crystal; symmetry; theory; m_e* [m₀]
Mg₉Si₂Te₁₂; P4; ML-r²SCAN+rVV10; 0.7
MgInO2Cl; C2/m; ML-r²SCAN+U; 0.4
Rb2Te3WCl8; Fm-3m; ML-r²SCAN+rVV10; 1.9
BaBeO₂; P2/c; ML-r²SCAN+U; 0.7
NaNb5Tl6N2O21; Pnma; ML-DFT (r2SCAN); 1.7
ScAl2MoO6; P-3m1; ML-r²SCAN+U; 2.7
Rb₂CrSe₂; Ibam; ML-r²SCAN+rVV10; 5
Rb₂Be₂Mo₃O₁₂; Cc; ML-DFT (r2SCAN); 16
RbNa₂InCl₆; R3; ML-r²SCAN+rVV10; 0.9
Cs3CdBr5; I4/mcm; ML-r²SCAN+rVV10; 0.5
Ac₂AlVO₆; C2/m; ML-DFT (r2SCAN); 3
RbNaMgSe₂; I4̄m2; ML-r²SCAN+rVV10; 0.25